These calculated values have been blurred a little, so none is exact

approximate HSE06 run on cubic BAs, C on As's site next to a vacancy of B finished: -2/-3 thermodynamic level below the CBM = 0.52 eV
approximate HSE06 run on monoclinic ZrO2, Al substituting for Zr next to substitutional Sr on the Zr sublattice (remark: the host may rearrange around Al_Zr–Sr_Zr(-1)) finished: position of the -1/-3 level above the VBM = 2.3 eV
approximate HSE06 run on ferroelectric orthorhombic HfO2, first-neighbour pair formed by Mg at a site normally held by Hf and one H atom in an interstitial position (remark: the host may rearrange around Mg_Hf–H_i(+1)) finished: E(+1/-1) − E_VBM = 0.67 eV
approximate HSE06 run on alpha-quartz SiO2 (P3221), nearest-neighbor pair of a Cu interstitial and N in place of one O atom finished: +1/0 charge-state transition energy above the VBM = 3.02 eV
approximate HSE06 run on Hf0.5Zr0.5O2 in hafnia's polar orthorhombic form, with Hf and Zr in alternate (001) planes, N occupying one O site in the first coordination shell of La at a site normally held by Zr finished: transition level above valence band (+1/0) = 1.63 eV
approximate HSE06 run on cubic InP (F-43m), Be on In's site next to N on P's site finished: neutral complex dissociation energy = -0.05 eV
approximate HSE06 run on wurtzite AlN (P63mc), nearest-neighbor pair of a N_i interstitial and an extra, interstitial H atom finished: +2/+1 charge-state transition energy above the VBM = 0.52 eV
approximate HSE06 run on Si-I, Ge on the Si sublattice and Se occupying one Si site side by side finished: binding energy for Ge_Si(0) + Se_Si(0) → Ge_Si–Se_Si(0) = 0.18 eV
approximate HSE06 run on β-Si3N4, P substituting for Si beside C replacing a Si atom finished: defect-pair binding energy for C_Si(0) + P_Si(-1) → C_Si–P_Si(-1) = 1.26 eV
approximate HSE06 run on β-Ga2O3, nearest-neighbor pair of a Mg_Ga substitution and hafnium replacing a gallium atom finished: binding energy (positive if they attract) (Hf_Ga(+1) + Mg_Ga(-1) → Hf_Ga–Mg_Ga(0)) = 0.37 eV
approximate HSE06 run on crystalline InGaZnO4, with Ga and Zn ordered in rows, N_O-N_O complex finished: +1/-1 charge-state transition energy above the VBM = 2.26 eV
approximate HSE06 run on alpha-Al2O3 (R-3c), C_Al-Mg_Al pair finished: transition level below conduction band (-1/-2) = 3.18 eV
approximate HSE06 run on litharge-type SnO, K on the Sn sublattice paired with a single F atom replacing O at nearest-neighbour distance finished: binding energy (positive if they attract) (F_O(+1) + K_Sn(-1) → F_O–K_Sn(0)) = 0.38 eV
approximate r2SCAN run on NiSi (Pnma), migration of interstitial B, orthorhombic finished: activation energy for migration (along [1 0 0]) = 1.24 eV
approximate HSE06 run on TiO2, interstitial F atom with charge +1, anatase (remark: At the highest saddle the closed shell isn't the lowest electronic state) finished: migration enthalpy (within the (0 0 1) plane) = 3.4 eV
approximate HSE06 run on cassiterite (SnO2), Nb on the Sn sublattice immediately neighbouring a single Al atom replacing Sn finished: association energy for Al_Sn(-1) + Nb_Sn(+1) → Al_Sn–Nb_Sn(0) = 0.73 eV